LiAlSe3O6Cl4 in Pnma by ML-r²SCAN+rVV10 shifted to the HSE06 gap → reciprocal dispersive power 26.0
MnSc2Sb2P6O24 in R-3, no. 148 by ML-r²SCAN+U shifted to the HSE06 gap → reciprocal dispersive power 53.2
Sm2O2Se in P-3m1 by ML-r²SCAN shifted to the HSE06 gap → reciprocal dispersive power 22.2
Ba6Br5I7 in Amm2, no. 38 by ML-r²SCAN+rVV10 shifted to the HSE06 gap → reciprocal dispersive power 27.6
MoGaGdO6 in P31m, no. 157 by ML-r²SCAN shifted to the HSE06 gap → reciprocal dispersive power 19.4
Ag3TiY6B3O17 in C2/m, no. 12 by ML-r²SCAN shifted to the HSE06 gap → reciprocal dispersive power 30.6
Li3SbS4 in I-43m by ML-r²SCAN shifted to the HSE06 gap → reciprocal dispersive power 13.2
Pb2NaTlBr6 in R3, no. 146 by ML-r²SCAN+rVV10 shifted to the HSE06 gap → reciprocal dispersive power 13.4
Cd9TiB6O20 in C2/c, no. 15 by ML-r²SCAN with independent particles and HSE06's gap → reciprocal dispersive power 32.5
V3Ca5RbO14 in Cc, no. 9 by ML-r²SCAN shifted to the HSE06 gap → reciprocal dispersive power 34.8
MoCu2O5 in C2/m, no. 12 by ML-r²SCAN shifted to the HSE06 gap → reciprocal dispersive power 13.5
LuTlP4O12 in P21, no. 4 by ML-r²SCAN+U shifted to the HSE06 gap → reciprocal dispersive power 56.9
SrPbCl4 in I41/amd, no. 141 by ML-r²SCAN+rVV10 shifted to the HSE06 gap → reciprocal dispersive power 29.6
ScSr2SbO6 in R-3, no. 148 by ML-r²SCAN shifted to the HSE06 gap → reciprocal dispersive power 46.5
SnSrCs2Br6 in Fm-3m, no. 225 by ML-r²SCAN+rVV10 shifted to the HSE06 gap → reciprocal dispersive power 16.8
V6Sr2Ba3Ge4O28 in P63/mmc, no. 194 by ML-r²SCAN+U shifted to the HSE06 gap → reciprocal dispersive power 29.8